Estimated by a model fitted to DFT

We ran ML-estimated HSE06 on a nearest-neighbor pair of substitutional Zn on the Ga sublattice and a Ba atom occupying a Ga site in zinc-blende GaAs and found that its binding energy of the complex formed via Ba_Ga(+1) + Zn_Ga(-1) → Ba_Ga–Zn_Ga(0) is 0.45 eV.
When interstitially diffusing P with charge +3 in Al2O3 [R-3c] (corundum) is calculated with ML-estimated HSE06, the diffusion barrier is 2.81 eV.
When the nearest-neighbour configuration of Ag substituting for Si and an extra N atom between lattice sites in 4H-SiC is calculated with estimated HSE06, the complex binding energy for total charge +1 is 1.4 eV.
When interstitial vanadium diffusion in monoclinic hafnium oxide (q=+2) is calculated with surrogate DFT-r2SCAN, the migration barrier is 2.99 eV.
We ran ML-estimated HSE06 on In migration by the vacancy mechanism in ZrO2 [P42/nmc] (tetragonal, on Zr's site, paired with a vacancy of Zr, charge -5) and found that its migration barrier is 2.83 eV.
We ran surrogate HSE06 on the Fe-on-Mo substitution in the first coordination shell of substitutional Y on the Mo site in 2H-MoS2 [P63/mmc] (remark: shallow levels aren't counted) and found that its -1/-2 charge-state transition energy above the VBM is 0.69 eV.
When an extra Li atom between lattice sites as a nearest neighbour of an extra F atom between lattice sites in c-Si is calculated with ML-estimated HSE06, the binding energy (positive if they attract) (Fermi level at mid-gap) is 0.42 eV.
When Pt(i)^0 in Cu2O [Pn-3m] (cuprite) is calculated with surrogate HSE06, the migration enthalpy is 0.87 eV.
We ran surrogate HSE06 on interstitial F next to interstitial H in β-Ga2O3 and found that its energy lowering upon pairing, F_i(0) + H_i(+1) → F_i–H_i(+1) is 0.29 eV.
When the Be-on-Al substitution paired with Mg occupying one Al site at nearest-neighbour distance in rhombohedral perovskite LaAlO3 is calculated with ML-HSE06 (remark: shallow levels aren't counted), the +1/0 level relative to the VBM is 0.43 eV.
We ran ML-predicted HSE06 on substitutional Al on the Zr sublattice next to As substituting for Zr in HfZrO4 [Pc] (an ordered alloy) (remark: shallow levels aren't counted) and found that its ε(0/-2) referenced to the valence band edge is 3.58 eV.
When the nearest-neighbour configuration of C substituting for Ge and the P-on-Ge substitution in hexagonal GeO2 is calculated with ML-estimated HSE06, the binding energy (positive if they attract) (C_Ge(0) + P_Ge(+1) → C_Ge–P_Ge(+1)) is 0.25 eV.
We ran ML-r2SCAN on S migration by the interstitial mechanism in GaP [F-43m] (zinc-blende, charge -2) and found that its rate-limiting migration barrier is 1.15 eV.
When Ag substituting for Ge and one C atom in an interstitial position side by side in zinc-blende SiGe [F-43m] (an ordered alloy) is calculated with ML-estimated HSE06, the binding energy when E_F lies at the conduction band's bottom is 0.64 eV.
We ran ML-HSE06 on a vacancy left by a missing Ga atom directly beside Cl substituting for N in α-GaN and found that its binding energy (positive if they attract) (Cl_N(+2) + v_Ga(0) → Cl_N–v_Ga(+2)) is 2.26 eV.
When a nearest-neighbor pair of a Cr_i interstitial and substitutional tin on the titanium sublattice in rutile TiO2 is calculated with ML-estimated HSE06 (remark: shallow levels aren't counted), the ε(+2/+1) referenced to the valence band edge is 2.35 eV.
When an empty O lattice site and C on the O sublattice on neighbouring sites in hafnon (HfSiO4) is calculated with ML-predicted HSE06, the binding energy (positive if they attract) (between neutral defects) is 2.04 eV.
When a single Be atom replacing Ga with substitutional As on the O site as its nearest neighbour in crystalline InGaZnO4, with Ga and Zn ordered in rows is calculated with ML-HSE06, the binding energy (positive if they attract) (between neutral defects) is 2.17 eV.
We ran ML-HSE06 on substitutional C on the La sublattice next to In substituting for La in hexagonal La2O3 [P-3m1] (remark: shallow levels aren't counted) and found that its ε(-6/-7) above the valence band maximum is 5.11 eV.
We ran ML-estimated HSE06 on a complex of antimony replacing an aluminum atom and an extra, interstitial oxygen atom in zinc-blende AlAs and found that its fixed-charge binding energy for Sb_Al(+2) + O_i(0) → Sb_Al–O_i(+2) is 0.09 eV.
When Nb on Al's site next to O on N's site in wurtzite AlN is calculated with estimated HSE06 (remark: shallow levels aren't counted), the transition level above valence band (+1/0) is 4.43 eV.
We ran ML-predicted HSE06 on a complex of a Sn atom occupying a Si site and a vacant Si site in beta-Si3N4 (remark: shallow levels aren't counted) and found that its energy of the -3/-4 transition below the conduction band bottom is 2.48 eV.
When Cu on Be's site next to Li on Be's site in wurtzite BeO [P63mc] is calculated with ML-predicted HSE06, the binding energy (positive if they attract) (Cu_Be(0) + Li_Be(-1) → Cu_Be–Li_Be(-1)) is 0.17 eV.
We ran ML-estimated r2SCAN on Mg migration by the vacancy mechanism in Ta [Im-3m] (bcc, on Ta's site, paired with a vacancy of Ta) and found that its migration enthalpy is 0.78 eV.